Wherever a method is named below, the value is a machine-learned estimate of what it would give, not a calculation or measurement. Some random noise has been added.

Property: pair stabilization energy (energy saved by combining two neutral defects into a neutral complex); system: a pair of adjacent defects in 1L MoTe2 comprising an extra chromium atom on the monolayer and one copper atom adsorbed on the sheet; ML-estimated hybrid DFT (HSE06) value: 0.57 eV.
ML-estimated hybrid DFT (HSE06) | a nearest-neighbor Ti_i–Se_O pair in ordered Hf0.5Zr0.5O2 (Pc, an ordered alloy) | binding energy Eb (neutral pair from neutral constituents, positive means attraction) | about -0.08 eV
In ML-estimated DFT (r2SCAN), the interface segregation energy (referenced to the dopant inside the semiconductor, negative if the best interface site attracts it) associated with boron at a site normally held by Ge at the junction of Bi (arsenic type) and Ge(111) (remark: an idealized interface) is 0.0 eV.
Going by ML-estimated DFT (r2SCAN), the dopant segregation energy (positive if the dopant prefers the semiconductor interior to every interface site) for hydrogen at an interstitial site placed at the VN-on-Si(111) interface (remark: an idealized interface) should be -0.8 eV.
The table lists the ML-estimated hybrid DFT (HSE06) binding energy E<sub>b</sub> for neutral defects (> 0 is attractive) for interstitial Hf next to interstitial Pt in zinc-blende SiGe (F-43m, an ordered alloy) as about 1.0 eV.
The entry for a complex of a carbon interstitial and a silver substitutional in carbon (Fd-3m, cubic) records the ML-estimated hybrid DFT (HSE06) complex binding energy for neutral pair from neutral constituents (isolated defects minus complex) as 1.4 eV.
Within ML-estimated DFT (r2SCAN), the relaxed work of separation (impurity left on the energetically preferred surface) for an overlayer of Cr(110) on baddeleyite-type HfO2(111) with fluorine at 8.2 atoms per nm² at the buried interface (remark: not checked against measurements) comes to about 1.4 J m-2.
For a system consisting of Cr on Ge's site next to interstitial Ag in diamond-cubic Ge (Fd-3m), the ML-estimated hybrid DFT (HSE06) binding energy (positive if they attract) (between neutral defects) is about 1.36 eV.
The ML-estimated hybrid DFT (HSE06) number for the binding energy (positive if they attract) (between neutral defects) of the N–Ge complex (N_i–Ge_B) in cubic boron arsenide (F-43m) is about 1.3 eV.
Question: For one carbon atom in an interstitial position sitting between the HfNi2Si2 film and the Si(111) surface (remark: an idealized interface), what is the segregation energy per dopant atom in ML-estimated DFT (r2SCAN)? Answer: -2.0 eV.
With the ML-estimated hybrid DFT (HSE06) functional, the binding energy (positive if they attract) (between neutral defects) for the Sb(Si)-Zn(i) associate in diamond cubic silicon (Fd-3m) works out to 0.3 eV.
Going by ML-estimated hybrid DFT (HSE06), the binding energy (positive if they attract) (between neutral defects) for C at an interstitial site next to Fe at an interstitial site in zinc-blende Si0.5Ge0.5 (F-43m, ordered alloy structure) should be about 1.7 eV.
